Surrogate-model predictions

tetragonal BaTiO3(100) grown on CdF2(110)
functional: ML-r²SCAN+rVV10
ideal work of separation: 1.42 J m-2

hexagonal GaN(10-10) grown on 4H SiC(0001)A
functional: ML-r²SCAN+rVV10
ideal work of separation: 3.83 J m-2

P63/mmc Co(10-10) on R-3m KErTe2(11-20)
functional: ML-r²SCAN+rVV10
remark: this method failed a lab check: work of separation
ideal work of separation: 1.45 J m-2

Ta3AlC2(0001) grown on TaIr3(111)
functional: ML-r²SCAN+rVV10
ideal work of separation: 5.84 J m-2

NiS(02-21) grown on Ta2B(001)
functional: ML-r²SCAN+rVV10
ideal work of separation: 4.19 J m-2

Pd(111) bonded to Li-terminated γ-LiAlO2-type LiAlO2(101)
functional: ML-r²SCAN+rVV10
remark: this method failed a lab check: a work of adhesion's change between two substrates
ideal work of separation: 0.77 J m-2

Ta(110) grown on BaTiF6(11-20)
functional: ML-r²SCAN+rVV10
remark: this method failed a lab check: work of separation
ideal work of separation: 0.86 J m-2

V3Sb(100) grown on Ti5Si4(101)
functional: ML-r²SCAN+rVV10
ideal work of separation: 3.89 J m-2